Machine-learning estimates, not calculations

Within estimated r2SCAN+rVV10, F-43m NiMnSb(110) on P4/mmm MnPt(001) is found to have a work of separation of 2.97 J/m². Within estimated r2SCAN+rVV10, Pm-3m TiRe(100) on Fm-3m Mg2Ge(110) (remark: this method failed a lab check: work of separation) is found to have a work of separation of 2.74 J/m². the hexagonal Ti2GaN(0001)/orthorhombic YGe3(021) interface was studied in estimated r2SCAN+rVV10, where its work of separation equals 3.66 J/m². Within estimated r2SCAN+rVV10, the tetragonal MgGeP2(001)/tetragonal LaOF(001) interface is found to have a work of separation of 1.41 J/m². Within estimated r2SCAN+rVV10, the rhombohedral RbHoSe2(10-14)/cubic ZnTe(110) interface is found to have a work of separation of 0.4 J/m². I4/mmm Pt2Si(112) on P6/mmm YB2(11-20) was studied in estimated r2SCAN+rVV10, where its work of separation equals 3.46 J/m². Within estimated r2SCAN+rVV10, I-42m V3S(100) on P4/mbm Ta3B2(110) is found to have a work of separation of 4.64 J/m². Within estimated r2SCAN+rVV10, the TiO2(100) [P42/mnm]/rhombohedral KLaTe2(10-11) interface is found to have a work of separation of 0.62 J/m². the hexagonal Hf(0001)/cubic AlAs(110) interface was studied in estimated r2SCAN+rVV10 (remark: this method failed a lab check: work of separation), where its work of separation equals 2.53 J/m². Within estimated r2SCAN+rVV10, the hexagonal LaCu2(10-10)/tetragonal Mo2N(101) interface is found to have a work of separation of 4.05 J/m². Within estimated r2SCAN+rVV10, Fd-3m LaRh2(100) on P42/n Zr3Si(100) is found to have a work of separation of 3.89 J/m². Fm-3m LuS(100) on R-3m Bi(0001) was studied in estimated r2SCAN+rVV10, where its work of separation equals 0.83 J/m². the orthorhombic TaB(010)/monoclinic HgCdO2(100) interface was studied in estimated r2SCAN+rVV10 (remark: this method failed a lab check: work of separation), where its work of separation equals 3.76 J/m². Within estimated r2SCAN+rVV10, the monoclinic ScNbO4(110)/orthorhombic YFeO3(100) interface is found to have a work of separation of 2.16 J/m². the Ir(111)/baddeleyite-structured HfO2(001) interface was studied in estimated r2SCAN+rVV10 (remark: this method failed a lab check: a work of adhesion's change between two substrates), where its work of separation equals 1.48 J/m². Within estimated r2SCAN+rVV10, P42/mnm IrO2(101) on Pmn21 Te2SO7(110) (remark: this method failed a lab check: work of separation) is found to have a work of separation of 1.12 J/m². the hexagonal MoN(10-10)/orthorhombic Cr3C2(001) interface was studied in estimated r2SCAN+rVV10, where its work of separation equals 5.86 J/m². the cubic ScPd3(110)/cubic Li2Te(111) interface was studied in estimated r2SCAN+rVV10 (remark: this method failed a lab check: work of separation), where its work of separation equals 1.49 J/m². Within estimated r2SCAN+rVV10, the cubic NdPt2(110)/monoclinic ZrTe3(10-1) interface is found to have a work of separation of 1.81 J/m². Within estimated r2SCAN+rVV10, the cubic Cr3Si(111)/4H SiC(0001)A interface (remark: this method failed a lab check: work of separation) is found to have a work of separation of 5.34 J/m². Within estimated r2SCAN+rVV10, Pm-3m Ni3Si(111) on P63/mmc Ta2GaC(0001) is found to have a work of separation of 5.27 J/m². Within estimated r2SCAN+rVV10, the cubic Ta(110)/hexagonal Be(0001) interface is found to have a work of separation of 4.3 J/m². the cubic LuRh2(111)/cubic TiIr3(100) interface was studied in estimated r2SCAN+rVV10, where its work of separation equals 5.01 J/m². Within estimated r2SCAN+rVV10, I4/mcm Zr2Ni(211) on P63/mmc Mg(10-10) is found to have a work of separation of 2.26 J/m².